| crystal | symmetry | theory | resistivity–mean free path product along the best axis [×10⁻¹⁶ Ω m²] |
|---|---|---|---|
| CePd5Al2 | I4/mmm | ML-r2SCAN meta-GGA | 17.4 |
| Al3ZnPt24Au8 | P-62m | ML-r2SCAN meta-GGA | 10.1 |
| Co₂Ir₃Pt₂ | No. 65 | ML-r2SCAN meta-GGA | 5.72 |
| Sc₂HfWC₄ | No. 10 | ML-r2SCAN meta-GGA | 24.9 |
| TaMg₆Co | No. 123 | ML-r2SCAN meta-GGA | 20.1 |
| Sc8PTe3Se3 | R-3m | ML-r2SCAN meta-GGA | 28.7 |
| La₄N₃ | No. 139 | ML-r2SCAN meta-GGA | 15.1 |
| La₃₂SiSn₂PdPb | No. 166 | ML-r2SCAN meta-GGA | 27.5 |
| Ba₃SnCu₃ | No. 11 | ML-r2SCAN meta-GGA | 26.7 |
| Ba2BeGaSi2Pd2Pt | P4mm | ML-r2SCAN meta-GGA | 12.6 |
| In₆HgPd₂₅W₂ | No. 65 | ML-r2SCAN meta-GGA | 23.4 |
| RhTiRuSe₄ | No. 8 | ML-r2SCAN meta-GGA | 21.5 |
| Nb3Rh4Be | Pmma | ML-r2SCAN meta-GGA | 11.0 |
| Ca₆MgCu₂ | No. 71 | ML-r2SCAN meta-GGA | 21.3 |
| Zr₅Al₆Ir₆Au₇ | No. 63 | ML-r2SCAN meta-GGA | 21.7 |
| CeRu₄B₄ | No. 142 | ML-r2SCAN meta-GGA | 79 |
| Zr₂AgGa₅ | No. 55 | ML-r2SCAN meta-GGA | 14.8 |
| ZnZrPd2Al2 | P-3m1 | ML-r2SCAN meta-GGA | 9.7 |
| La₄AlSb₆PdRh₈ | No. 115 | ML-r2SCAN meta-GGA | 16.2 |
| Pd₆Pt₅Sn | No. 65 | ML-r2SCAN meta-GGA | 8.0 |
| CaLa₁₅Sn₄ | No. 123 | ML-r2SCAN meta-GGA | 17.7 |
| Cu₃Bi₂Pd₁₈Pt | No. 1 | ML-r2SCAN meta-GGA | 16.1 |
| CaTiRh₆B₄ | No. 47 | ML-r2SCAN meta-GGA | 11.3 |
| Lu5C4 | Pnma | ML-r2SCAN meta-GGA | 28.4 |